# Predictions of a model fitted to DFT for known or invented materials (not calculations)

ML-HSE predicts that Ba2LiGaS4 (P21/m) has an ion-clamped dielectric constant of 4.63.

ML-r²SCAN predicts that FrWO3 (P63/mmc, #194) has a formation energy per atom of -2.18 eV atom⁻¹.

ML-RPBE predicts that a (116) slab of Pt19Tl5 (P4/mmm, #123) has an energy of adsorption of OH (GGA-RPBE) of 0.70 eV.

ML-r²SCAN predicts that a RuO2 contact to AlGaAs2 (110) has a γ_int of -4.14 J/m^2.

ML-r²SCAN gives Mg12VNi4Sn (Fm-3m, #225) a bare plasma frequency ωpl of 2.54 eV.

ML-r²SCAN predicts that YGaSe3 (C2/c) has an incompressibility of 41.7 GPa.

ML-r2SCAN on a learned potential's paths gives migration of the indium interstitial in Nb4In2SnB2 (P-6m2, #187) (path: the easiest) a migration energy ΔEm of 0.25 eV.

ML-r²SCAN predicts that La2AuGaAl6 (P4mm, #99) has a bare plasma frequency ωpl of 2.82 eV.

ML-r2SCAN+rVV10 predicts that RbLuSe2 (10-14) on SiO2 (001) (P41212) (remark: this method failed a lab check) has an ideal work of separation (W_sep) of 1.28 J/m^2.

ML-DD-RSH-CAM gives bismuth on the niobium site (Bi_{Nb}) in Nb2Fe2BiSb (Pm, #6) (remark: further charges may be stable) a trap level Et − Ev (0/−) of 0.99 eV.

ML-r2SCAN+rVV10 gives Cr(110) on Ni2B(101) (CuAl2 structure) (remark: this method failed a lab check) a separation work of 4.54 J/m^2.

ML-r2SCAN+rVV10 with HSE06 band edges predicts that a fluorine interstitial (F_{i}) in HfHgF6 (P2/c, #13) (growth conditions giving the lowest defect formation energy) (remark: further charges may be stable) has a defect formation energy E^f for a mid-gap Fermi level of 0.95 eV.